At the ML-HSE06, on the structure from r2SCAN+U level, Ba2ZnSi2O7 (Pmc2_1, #26) shows a clamped-ion dielectric permittivity ε(∞) of 2.82.

At the ML-r2SCAN level, MgBO2F (P-1) shows a r2SCAN-calculated ε_inf of 2.37.

At the ML-HSE06, on the structure from r2SCAN+rVV10 level, Ca3Hf2O7 (Ccce, #68) shows an optical dielectric constant ε_∞ calculated with HSE06 of 3.69.

According to ML-HSE06, SrMgFe(PO4)2 (P-1) has a clamped-ion dielectric permittivity ε(∞) of 2.81.

At the ML-HSE06 level, NaC2O3P2H3 (P2_1/m, #11) shows a clamped-ion dielectric permittivity ε(∞) of 2.71.

At the ML-r2SCAN level, BaMoO4 (barium molybdate) (P6_222, #180) shows a r2SCAN-calculated ε_inf of 2.97.

At the ML-r2SCAN+U and HSE06 level, PbZnCoF6 (P-31c, #163) shows a clamped-ion dielectric permittivity ε(∞) of 2.54.

According to ML-HSE06, Ag2ZnSiS4 (Pc, #7) has a clamped-ion dielectric permittivity ε(∞) of 5.40.

According to ML-r2SCAN+U and HSE06, FeHfF6 (P-1) has a clamped-ion dielectric permittivity ε(∞) of 2.11.

According to ML-r2SCAN, NdYBr3 (C2/m, #12) has a r2SCAN-calculated ε_inf of 7.47.

According to ML-r2SCAN, MgSn2F6 (Pmn2_1, #31) has a r2SCAN-calculated ε_inf of 2.79.

At the ML-HSE06, on the structure from r2SCAN level, Cu2FeO4 (Imma, #74) shows an optical dielectric constant ε_∞ calculated with HSE06 of 9.1.